Machine-learning estimates, not calculations

crystal  system  method  remark  result
4H-SiC  As on Si's site next to Au on Si's site  ML-predicted HSE06  shallow levels aren't counted  ε(0/-1) referenced to the valence band edge 1.51 eV
baddeleyite-type HfO2  nearest-neighbor pair of a Mn atom at an interstitial site and substitutional Sc on the Hf sublattice  surrogate HSE06  -  binding energy of the pair in charge state +1 0.87 eV